Rough figures, taken from calculations and perturbed at random

Calculations on the Mg_Si defect in 4H-SiC (space group #186) with approximate HSE yield a (0/1−) acceptor level above the valence band of -0.06 eV.
With approximate HSE, we obtain for F on O's site next to Zr on Hf's site in monoclinic HfO2 (space group P21/c) a (0/1−) acceptor level above the valence band of 5.74 eV.